Machine-learning estimates, not calculations

At the estimated r²SCAN+rVV10 level, hexagonal LaCu₂(10-11) on top of trigonal Ge₂As₂Te₅(0001) (remark: this method failed a lab check: work of separation) shows a work of separation W_sep of 1.4 J/m^2.